# Properties predicted by machine learning for real and hypothetical materials (not first-principles results)

Compound	Symmetry	Case	Functional	Remark	Result
SnTe3	P21/m	(10-2) surface	ML-BEEF-vdW, on RPBE's structures	-	OH adsorption energy (BEEF-vdW) 0.6 eV
amorphous Ba83Ti17 oxide	-	-	ML-r2SCAN+rVV10	a learned potential made the glass	formation energy per atom (E_form) -3.0 eV per atom
In	I4/mmm	dilute Se solute	ML-DFT-r2SCAN	-	enthalpy of dissolution of the solute from its elemental form -0.1 eV
GeSe2 (germanium diselenide)	I-42d	H interstitial	an ML model of the study of a defect (r2SCAN+rVV10, against HSE06's band edges)	further charges may be stable	E_f(defect) at EF = (EV + EC)/2 for the most favorable chemical potentials 1.5 eV
F-43m zinc sulfide (110) grown on Fm-3m rubidium hydride (110), coincidence cell 2	-	-	ML-r2SCAN+rVV10	this method failed a lab check	work of interfacial separation 1.0 J/m²
Ca16YLu7Nb8O48	R32	-	ML-r2SCANh	-	E_form -3.4 eV per atom
Li2HgSiO4	I-42m	neutral Li vacancy, Li-rich	ML-r2SCAN+rVV10	-	defect formation energy 4.9 eV
osmium germanide Os2Ge3	Pbcn	Al atom occupying a Ge lattice site	ML-r2SCAN with HSE06 band edges	further charges may be stable	acceptor ionization energy (0/−) 0.0 eV
a-Ta0.71Hf0.17Al0.12O2.295	-	-	ML-r2SCAN+rVV10	a learned potential made the glass	mass density 7.5 g/cm3
film of RhBi2 on aluminum antimonide (001)	-	-	ML-DFT-r2SCAN	-	interfacial energy 0.4 J/m²
rhodium gallium arsenide RhGaAs	P21/c	-	ML-DFT-r2SCAN	-	plasma frequency 2.8 eV
a-Ta0.71Hf0.23Si0.06O2.355	-	-	ML-r2SCAN+rVV10	a learned potential made the glass	mass density 7.6 g/cm3
Cs2Sn6O9	P23	-	ML-r2SCAN+U	without LO-TO splitting	ω_max(Γ) 707 cm^-1
amorphous SiO2/HfO2 with a mixed-oxide dipole layer (50% Lu, 50% In)	-	-	ML-DFT-r2SCAN	a learned potential made the glass; this method failed a lab check; the HfO2 is largely crystalline	threshold voltage shift -0.17 V
a-Zn0.59In0.19Sn0.12Ga0.1O1.265	-	-	ML-DFT-r2SCAN	a learned potential made the glass	zero-frequency dielectric constant 14
GaSe14As (1 1 0) surface	F-43m	-	ML-DFT-r2SCAN	-	surface energy σ 0.1 J/m²
Bi6O8Se	P4/mmm	-	ML-DFT-r2SCAN	-	shear modulus 29 GPa
Ru-Ir-Pt-Au compound Ru2IrPt2Au2	I4/mmm	-	ML-DFT-r2SCAN	-	E_form 0.0 eV per atom
Mg-Rh-Cu compound Mg3RhCu	Cmcm	(0 4 3) face	ML-RPBE	-	DFT-RPBE HCOO adsorption energy -2.4 eV
TaBa/a-HfO2 interface	-	-	ML-DFT-r2SCAN	a learned potential made the glass	work of separation with slabs frozen at the interface geometry 2.3 J/m²
a-Ge25S60Sb15	-	-	ML-DFT-HSE06	a learned potential made the glass	estimated band gap Eg excluding band-tail states 2.6 eV
Cu2TiTe2S	Imm2	-	ML-DFT-r2SCAN	-	bulk modulus B 54 GPa
interface between palladium(001) and B-ended zirconium diboride (0001)	-	-	ML-r2SCAN+rVV10	this method failed a lab check	work of separation (WoS) 4.9 J/m²
a-Si0.79La0.12B0.09OxNy (N/(N+O) = 0.56)	-	-	ML-r2SCAN+rVV10	a learned potential made the glass	mass density 3.3 g/cm3